A fitted model's guesses for possibly hypothetical materials (not first-principles results):

hexagonal MoP(10-11)/trigonal SrSb2O6(10-12) interface by ML-r2SCAN+rVV10 with HSE06 band edges (remark: this method failed a lab check) => Schottky barrier height for holes 4.01 eV
cubic Au(111)/tetragonal TeO2(101) interface by ML-r2SCAN+rVV10 with HSE06 band edges (remark: this method failed a lab check) => Schottky barrier height for holes 2.38 eV
rhombohedral Sb(0001)/orthorhombic Sb2Se3(100) interface by ML-r2SCAN+rVV10 with HSE06 band edges (remark: this method failed a lab check) => Schottky barrier height for holes 1.09 eV
hexagonal Pt2B(0001)/cubic HfO2(111) interface by ML-r2SCAN+rVV10 with HSE06 band edges (remark: this method failed a lab check) => Schottky barrier height for holes 3.18 eV
cubic TiRu(100)/tetragonal Ga2AsP(100) [zincblende (110)] interface by ML-r2SCAN+rVV10 with HSE06 band edges (remark: this method failed a lab check) => Schottky barrier height for holes 0.69 eV
cubic Ag(111)/tetragonal CaWO4(001) interface by ML-r2SCAN+rVV10 with HSE06 band edges (remark: this method failed a lab check) => Schottky barrier height for holes 4.61 eV
cubic PdGa(100)/cubic C(111) interface by ML-r2SCAN+rVV10 with HSE06 band edges (remark: this method failed a lab check) => Schottky barrier height for holes 1.00 eV
cubic MgCu2(100)/TiO2(101) [P4_2/mnm] interface by ML-r2SCAN+rVV10 with HSE06 band edges (remark: this method failed a lab check) => Schottky barrier height for holes 2.97 eV
cubic FeNi3(111)/cubic ZnSe(110) interface by ML-r2SCAN+rVV10 with HSE06 band edges (remark: this method failed a lab check) => Schottky barrier height for holes 1.82 eV
tetragonal Nb5Si3(101)/orthorhombic Bi2O2S(021) interface by ML-r2SCAN+rVV10 with HSE06 band edges (remark: this method failed a lab check) => Schottky barrier height for holes 1.74 eV
cubic Fe(110)/hexagonal Si3N4(10-10) interface, fit 3 by ML-r2SCAN+rVV10 with HSE06 band edges (remark: this method failed a lab check) => Schottky barrier height for holes 2.24 eV
rhombohedral PdCoO2(01-15)/orthorhombic MoO3(100) interface by ML-r2SCAN+rVV10 with HSE06 band edges (remark: this method failed a lab check) => Schottky barrier height for holes 2.89 eV
hexagonal WC(10-10)/orthorhombic BiTaO4(010) interface by ML-r2SCAN+rVV10 with HSE06 band edges (remark: this method failed a lab check) => Schottky barrier height for holes 1.18 eV
P21/c Pt5Se4(001) on R-3c Al2O3(01-12) by ML-r2SCAN+rVV10 with HSE06 band edges (remark: this method failed a lab check) => Schottky barrier height for holes 3.16 eV
cubic Ir(110)/cubic CaO(100) interface by ML-r2SCAN+rVV10 with HSE06 band edges (remark: this method failed a lab check) => Schottky barrier height for holes 2.99 eV
tetragonal TaAs(001)/rhombohedral Bi2Te2Se(0001) interface by ML-r2SCAN+rVV10 with HSE06 band edges (remark: this method failed a lab check) => Schottky barrier height for holes 0.86 eV